Estimates, from a fitted model

ML-estimated heat conductivity [W m⁻¹ K⁻¹]:
BiAs$_{4}$HO$_{12}$ = 2.31
PdWSb (P4/nmm, No. 129) = 9.3
Bi$_{3}$Cs$_{3}$As$_{4}$S$_{16}$ = 0.59
Zn$_{3}$Na$_{2}$SiAs$_{4}$ = 2.03
Zr$_{0.9}$Ti$_{0.1}$NiSb = 7.1
Zr3Ni3P4 = 7.6
Tb3NbO7 = 0.98
HfCCl = 16.3
TlAlTe$_{2}$ = 0.61
AlMgLi = 42.9
Os$_{4}$Re$_{12}$Tb (Im$\bar{3}$, No. 204) = 14.9
ZnSiSb$_{2}$ = 12.8
Zr$_{0.77}$Ti$_{0.23}$CoSb = 11.6
Zn$_{0.1}$Sr$_{0.9}$F$_{2}$ = 2.82
FeHSeO = 4.24
LaCs$_{2}$KI$_{6}$ = 0.459
ZnISe$_{3}$ = 0.93
CuCo$_{0.27}$Sn$_{1.73}$S$_{4}$ = 1.19
Nb$_{0.9}$Hf$_{0.1}$As = 5.4
Sc$_{2}$Ge$_{2}$O$_{7}$ = 7.2
KAg9S5 = 0.290
Hg$_{2}$Sb$_{2}$S$_{5}$ = 0.83
Sc$_{3}$GeS$_{2}$ (C2/c, No. 15) = 25.1
Cu0.88Ag0.1Fe0.05In0.95Te2 (I-42d) = 2.43